ML estimates for known or invented materials.

Compound & Theory & Remark & Predicted Tauc gap [eV] \\
\hline
amorphous Mg95Fe5 oxynitride with 73% N & ML-r2SCAN with HSE06's shift & a learned potential made the glass; this method failed a lab check & 2.54 \\
amorphous As–Te–S (50 at.% As, 46 at.% Te and 4 at.% S) & ML-r2SCAN with HSE06's shift & a learned potential made the glass; this method failed a lab check & 0.71 \\
amorphous Hf98Zr2 oxide & ML-r2SCAN with HSE06's shift & a learned potential made the glass; this method failed a lab check & 5.44 \\
amorphous aluminum boron silicon oxynitride (Al0.72B0.18Si0.1O1.437N0.076) & ML-r2SCAN with HSE06's shift & a learned potential made the glass; this method failed a lab check & 5.88 \\
amorphous Ge–Sb–Se (7 at.% Ge, 28 at.% Sb and 65 at.% Se) & ML-r2SCAN with HSE06's shift & a learned potential made the glass; this method failed a lab check & 1.47 \\
amorphous TaNbOx (Ta:Nb = 57:43) & ML-r2SCAN with HSE06's shift & a learned potential made the glass; this method failed a lab check & 4.31 \\
amorphous Mg0.52Si0.4Al0.08Ox & ML-r2SCAN with HSE06's shift & a learned potential made the glass; this method failed a lab check & 5.66 \\
amorphous Al–Se (47 at.% Al and 53 at.% Se) & ML-r2SCAN with HSE06's shift & a learned potential made the glass; this method failed a lab check & 2.66 \\
amorphous TaZrNbOx (Ta:Zr:Nb = 76:13:11) & ML-r2SCAN with HSE06's shift & a learned potential made the glass; this method failed a lab check & 4.53 \\
amorphous Pb–Si–Sb–S (51 at.% Pb, 39 at.% Si, 3 at.% Sb and 7 at.% S) & ML-r2SCAN with HSE06's shift & a learned potential made the glass; this method failed a lab check & 0.79 \\
amorphous Al71Sr29 oxide & ML-r2SCAN with HSE06's shift & a learned potential made the glass; this method failed a lab check & 5.28 \\
amorphous Si93Au7 oxynitride with 20% N & ML-r2SCAN with HSE06's shift & a learned potential made the glass; this method failed a lab check & 4.81 \\
amorphous Ta–Se (33 at.% Ta and 67 at.% Se) & ML-r2SCAN with HSE06's shift & a learned potential made the glass; this method failed a lab check & 2.03 \\
amorphous Ge–Sb–Te (13 at.% Ge, 29 at.% Sb and 58 at.% Te) & ML-r2SCAN with HSE06's shift & a learned potential made the glass; this method failed a lab check & 0.61 \\
amorphous Si68Ta23Al9 oxide & ML-r2SCAN with HSE06's shift & a learned potential made the glass; this method failed a lab check & 5.27 \\
amorphous Ta65Sr24Bi11 oxide & ML-r2SCAN with HSE06's shift & a learned potential made the glass; this method failed a lab check & 4.58 \\